compound  space group  case  method  remark  result
amorphous 83.7SiO₂·12.2La₂O₃·4.1P₂O₅  -  -  ML-r2SCAN+rVV10  a learned potential made the glass  formation energy per atom -3.11 eV atom⁻¹
monoclinic Hg₂YTaO₆  P2₁/c  O monovacancy  ML-hybrid DFT (HSE06)  further charges may be stable  (+1/0) donor level above the valence band 2.34 eV
rhombohedral Ge₂Te₃  R3  temperature: 300  ML-DFT (r2SCAN)  -  κL (avg., isotopically pure, 300 K, r2SCAN-BTE) 0.39 W m⁻¹ K⁻¹
Mn4Ga9Fe15Si8  Cc  -  ML-DFT (r2SCAN)  -  Drude plasma energy ħΩ_p 1.73 eV
BAs (110) with a Pt₃Te₄ overlayer  -  -  ML-DFT (r2SCAN)  -  γ_int 0.97 J/m2
In₀.₃₇₅Al₀.₀₆₂₅Ga₀.₅₆₂₅P/Ge heterojunction, coherently strained to (001)-oriented AlAs₀.₈₇₅Sb₀.₁₂₅  -  -  ML-HSE06 + SOC  this method failed a lab check  CBO (second layer relative to the first layer) -0.32 eV
Tl (0001) coating on Sr-terminated SrHfO₃ (101)  -  -  ML-r2SCAN+rVV10 with HSE06 band edges  -  Schottky barrier height for electrons 2.74 eV
tetragonal Ba₆MgTi₃NbZn₄  P4₂/m  -  ML-DFT (r2SCAN)  -  predicted bandgap 0.00 eV